* amorphous Fe46Al31Ta23: ML-DFT (r2SCAN) (remark: a learned potential made the glass; the modulus is about 15% above a fully relaxed glass's) modulus of elasticity 142 GPa
* amorphous Hf75Si18B7 oxide: ML-r2SCAN+rVV10 (remark: a learned potential made the glass) modulus of elasticity 125 GPa
* amorphous In15Sb10Te75: ML-r2SCAN+rVV10 (remark: a learned potential made the glass) modulus of elasticity 21.7 GPa
* amorphous 38.9La2O3·47.2SiO2·13.9ZrO2: ML-r2SCAN+rVV10 (remark: a learned potential made the glass) modulus of elasticity 82 GPa
* amorphous 53HfO2·36SrO·7SiO2·4ZrO2: ML-r2SCAN+rVV10 (remark: a learned potential made the glass) modulus of elasticity 94 GPa
* amorphous Ta65Co11B13C11: ML-DFT (r2SCAN) (remark: a learned potential made the glass; the modulus is about 15% above a fully relaxed glass's) modulus of elasticity 200 GPa
* amorphous Zn60Sn26Pb14 oxide: ML-r2SCAN+rVV10 (remark: a learned potential made the glass) modulus of elasticity 84 GPa
* amorphous 86.5SnO2·8.1In2O3·5.4SiO2: ML-r2SCAN+rVV10 (remark: a learned potential made the glass) modulus of elasticity 122 GPa